Estimates, from a fitted model

Columns: ML-estimated bandgap [eV]; ML-estimated atomic volume [Å³]
Tl4.25Cs0.75Cu14Se10 = 0.8, 20.4
cubic MnSn2S4 [Fd-3m] = 1.1, 22.4
PrYO3 = 5.3, 14.81
Mn2Co0.98Be0.02B6O12 = 4.2, 8.72
Cs0.9Rb0.1Ce2CuSe4 = 1.6, 29.5
Ga1.1Fe0.9O3 = 2.3, 10.29
Mn0.06TePb0.94 = 0.37, 32.7
PbSe0.83I0.17 = 0.43, 29.8
LuLiS2 = 3.7, 19.77
Sr3GeS5 = 3.1, 25.0
GaInRb2Se4 = 2.6, 30.9
In0.3Ga0.84As0.16P0.7 = 1.6, 21.8
Tb6Mg3Sb4O18 = 3.4, 13.74
orthorhombic SeSb2O2 [Pnma] = 1.7, 19.10
EuHfS3 = 1.2, 22.4
Ga0.7C0.3N = 3.6, 12.67
Hg0.92Zn0.08S = 1.3, 24.3
Rb3Fe3P4H2S17 = 2.0, 23.3
K3PW3O13 = 3.4, 14.84
Na0.1K0.9I = 5.8, 43.0
Rb2LiDyCl6 = 7.1, 27.7
LiSrP = 2.1, 22.0
Rb2ScAgBr6 = 3.3, 32.3
BaLi0.3Se2Cu1.7 = 1.7, 21.9
InSeBr = 2.5, 30.2
Al0.5In0.5N = 2.9, 12.63
GeS0.7Se0.3 = 1.4, 21.2
Li2Tb2ZrS6 = 2.0, 20.9
KTiPSO7 = 3.4, 13.89
SnS1.7Te0.3 = 1.5, 24.6
NdHgGeSe4 = 1.9, 26.7
SmIrSe2O = 0.66, 18.59